Values estimated by a neural network for possibly hypothetical materials (not simulated directly).

NaCu2SbS4 (space group R3c) (at 300 K) was studied in ML-DFT-r2SCAN, where its median mean free path Λ of thermal energy carriers equals 18 nm. Y3ErC2F4 (space group P6_3/mmc) (at 300 K) was studied in ML-DFT-r2SCAN, where its median mean free path Λ of thermal energy carriers equals 19 nm. Within ML-r²SCAN+U, NH4CoPO4·H2O (space group Pnma) (at 300 K) is found to have a median mean free path Λ of thermal energy carriers of 16 nm. Within ML-r²SCAN+U, 12R-Ba4CeMn3O12 (at 300 K) is found to have a median mean free path Λ of thermal energy carriers of 9 nm. Na2AgSb (space group Cmcm) (at 300 K) was studied in ML-r²SCAN+rVV10, where its median mean free path Λ of thermal energy carriers equals 17 nm. Within ML-r²SCAN+rVV10, Ca3SnTe4 (space group P4/mmm) (at 300 K) is found to have a median mean free path Λ of thermal energy carriers of 12 nm. Y4Te2SeS4 (space group C2/m) (at 300 K) was studied in ML-r²SCAN+rVV10, where its median mean free path Λ of thermal energy carriers equals 23 nm. TbZn3N3 (space group P6_3/mmc) (at 300 K) was studied in ML-DFT-r2SCAN, where its median mean free path Λ of thermal energy carriers equals 16 nm. Within ML-r²SCAN+U, K3Na3Sr3V6O20 (space group Cccm) (at 300 K) is found to have a median mean free path Λ of thermal energy carriers of 7 nm. Within ML-DFT-r2SCAN, Pd(OH)F (space group P212121) (at 300 K) is found to have a median mean free path Λ of thermal energy carriers of 38 nm. Within ML-DFT-r2SCAN, MgLu2O4 (space group Fd-3m) (at 300 K) is found to have a median mean free path Λ of thermal energy carriers of 201 nm. Ag2Hg3Ge5Te12 (space group Pmn2_1) (at 300 K) was studied in ML-r²SCAN+rVV10, where its median mean free path Λ of thermal energy carriers equals 13 nm. Within ML-r²SCAN+U, manganese gallium oxide (space group P4_2/mbc) (at 300 K) is found to have a median mean free path Λ of thermal energy carriers of 100 nm. Within ML-r²SCAN+rVV10, aluminium monosulfide (space group P6_3/mmc) (at 300 K) is found to have a median mean free path Λ of thermal energy carriers of 94 nm. Within ML-r²SCAN+U, YMn3(BO3)4 (space group R3) (at 300 K) is found to have a median mean free path Λ of thermal energy carriers of 20 nm. Within ML-DFT-r2SCAN, HfGe2O6 (space group P-31m) (at 300 K) is found to have a median mean free path Λ of thermal energy carriers of 65 nm. Within ML-r²SCAN+rVV10, Na3LiSc6Ag2Te12 (space group P2/c) (at 300 K) is found to have a median mean free path Λ of thermal energy carriers of 13 nm. Within ML-DFT-r2SCAN, Sr2AlSbO5 (space group Pm-3m) (at 300 K) is found to have a median mean free path Λ of thermal energy carriers of 5 nm. Within ML-DFT-r2SCAN, K2NiF4 (space group I4/mmm) (at 300 K) is found to have a median mean free path Λ of thermal energy carriers of 12 nm. strontium zincate (space group Pnma) (at 300 K) was studied in ML-DFT-r2SCAN, where its median mean free path Λ of thermal energy carriers equals 22 nm. Sr3ZnSiO6 (space group R-3c) (at 300 K) was studied in ML-DFT-r2SCAN, where its median mean free path Λ of thermal energy carriers equals 14 nm. Within ML-DFT-r2SCAN, NaNiPuO6 (space group P312) (at 300 K) is found to have a median mean free path Λ of thermal energy carriers of 23 nm. Within ML-r²SCAN+rVV10, CuSbSe2 (space group Pnma) (at 300 K) is found to have a median mean free path Λ of thermal energy carriers of 47 nm. Na3SbTe3 (space group R3c) (at 300 K) was studied in ML-DFT-r2SCAN, where its median mean free path Λ of thermal energy carriers equals 9 nm.